(011)-oriented V<sub>2</sub>W<sub>4</sub>O<sub>17</sub> surface [P-1], from the bulk band edges by ML-HSE06 hybrid DFT -> valence band maximum below the vacuum level 9.66 eV
(010)-oriented Zn<sub>4</sub>GaAl<sub>5</sub>Se<sub>12</sub> surface [P1], from the bulk band edges by ML-r2SCAN+rVV10 -> valence band maximum below the vacuum level 6.04 eV
(011)-oriented Tl(BF<sub>4</sub>)F surface [P-1], from the bulk band edges by ML-HSE06 hybrid DFT -> valence band maximum below the vacuum level 9.78 eV
(010)-oriented Y<sub>2</sub>ZrS<sub>4</sub> surface [Pca2<sub>1</sub>], from the bulk band edges by ML-r2SCAN meta-GGA -> valence band maximum below the vacuum level 4.28 eV